Machine-learning estimates for known or invented materials (not calculations):

NiPt5Mg2 in Pbam | ML-r²SCAN | Drude plasma frequency: 4.52 eV
monoclinic B1 C4 La1 O15 Th2 in #15 | ML-r²SCAN | bulk modulus B: 119 GPa
orthorhombic Cd2 Hg1 S1 Se2 in #36 | ML-r²SCAN+rVV10 | effective mass of electrons: 0.085 m_e
monolayer BiOBr on PtTe2 | ML-r²SCAN+rVV10 | unrelaxed W<sub>sep</sub>: 0.22 J/m²
monoclinic Ga1 Gd1 In1 Yb1 in #12 | ML-GGA-PBEsol | resistivity ρ at 300 K: 52 μΩ-cm
Ag5Au4Zn4 in I4/m | ML-r²SCAN | Drude plasma frequency: 7.06 eV
triclinic Au6 Cd3 O17 Sn3 Te1 in #2 | ML-r²SCAN | E<sub>form</sub>: -0.89 eV atom⁻¹
trigonal Al1 Pt1 Sb1 Se4 in #156 | ML-r²SCAN+rVV10 | E<sub>form</sub>: -0.51 eV atom⁻¹